Estimated by a model fitted to DFT

theta-Al2O3, extra, interstitial hydrogen atom paired with a lithium interstitial by ML-estimated HSE06 (remark: shallow levels aren't counted) -> ε(+2/0) above the valence band maximum 3.65 eV
silicon-I, substitutional vanadium next to substitutional Au by estimated HSE06 -> pair binding energy (energy released on pairing) for Fermi energy at the conduction band edge 1.21 eV
GaAs in F-43m, interstitial Si atoms carrying total charge -2, zinc-blende by ML-HSE06 -> activation energy for migration 0.94 eV
HfO2 in Pca21, O vacancy next to interstitial Cr by estimated HSE06 -> complex binding energy for total charge +2 1.08 eV
β-Si3N4, Hf_Si substitution next to Sn in place of one Si atom by estimated HSE06 -> neutral-state association energy -0.1 eV
wurtzite GaN, 1NN complex of a single Al atom replacing Ga with Sr on the Ga sublattice by surrogate HSE06 -> binding energy for Al_Ga(0) + Sr_Ga(-1) → Al_Ga–Sr_Ga(-1) 0.08 eV
4H-SiC, Be on C's site next to S on C's site by estimated HSE06 -> binding energy for Be_C(-1) + S_C(+2) → Be_C–S_C(+1) 1.29 eV
bixbyite In2O3, first-neighbour pair formed by Ta substituting for In and the C_i defect by ML-predicted HSE06 -> binding energy (positive if they attract) (Ta_In(+2) + C_i(0) → Ta_In–C_i(+2)) 0.53 eV
rutile SnO2, substitutional W on the Sn site and Ta occupying one Sn site on neighbouring sites by ML-predicted HSE06 (remark: shallow levels aren't counted) -> transition level above valence band (+3/+2) 1.94 eV
HfZrO4 in Pc, S substituting for O paired with Ti on the Zr sublattice at nearest-neighbour distance, an ordered alloy by estimated HSE06 (remark: shallow levels aren't counted) -> +6/+4 ionization level above the VBM 1.06 eV
zinc-blende ZnSe, substitutional Si on the Zn site as a nearest neighbour of a vacant Se site by ML-predicted HSE06 -> neutral complex dissociation energy 1.51 eV
zinc-blende BAs, one C atom in place of a host As atom next to a single Li interstitial by ML-estimated HSE06 -> binding energy of the 0 complex 0.73 eV
α-quartz germanium dioxide, interstitial vanadium diffusion, q=+5 by ML-predicted HSE -> migration barrier 1.24 eV
cubic Y2O3 in Ia-3, tin substituting for yttrium beside substitutional beryllium on the yttrium sublattice by ML-estimated HSE06 -> binding energy of the pair in charge state +2 0.49 eV
zinc-blende SiGe, substitutional As on the Ge sublattice next to a Li atom at an interstitial site, an ordered alloy by ML-estimated HSE06 -> Fermi-level-dependent binding energy at the valence band's top -0.37 eV
diamond-cubic Ge, sulfur replacing a germanium atom paired with interstitial nitrogen by estimated HSE06 -> binding energy (positive if they attract) (S_Ge(+1) + N_i(0) → S_Ge–N_i(+1)) 1.51 eV
wurtzite AlN in P63mc, nearest-neighbour configuration of one Hf atom in place of a host Al atom and the Be_i defect by ML-predicted HSE06 (remark: shallow levels aren't counted) -> energy of the +1/0 transition below the conduction band bottom 0.96 eV
CuAu-I ordered InGaAs2 in P-4m2, Lu on In's site next to O on As's site, an ordered alloy by ML-estimated HSE06 -> complex binding energy with E_F at the conduction band's bottom 0.52 eV
diamond (C), B_C-In_C pair by ML-estimated HSE06 (remark: shallow levels aren't counted) -> thermodynamic -1/-2 level above the valence band 4.24 eV
CdTe in F-43m, C migration by the interstitial mechanism, zinc-blende, charge 0 by ML-predicted r2SCAN -> migration enthalpy 0.66 eV
anatase TiO2, In-on-Ti substitution with B occupying one Ti site as its nearest neighbour by ML-estimated HSE06 (remark: shallow levels aren't counted) -> ε(+1/0) above the valence band maximum 0.72 eV
crystalline InGaZnO4, with Ga and Zn ordered in rows, Si on Zn's site next to interstitial O by ML-predicted HSE06 -> fixed-charge binding energy for Si_Zn(+2) + O_i(0) → Si_Zn–O_i(+2) 0.15 eV
ZrSiO4 in I41/amd, interstitial As atom, q = -1, zircon-type by ML-estimated r2SCAN -> migration barrier 0.62 eV
bulk 2H-WSe2, interstitial Mn immediately neighbouring a single C atom replacing W by ML-estimated HSE06 -> neutral binding energy 2.85 eV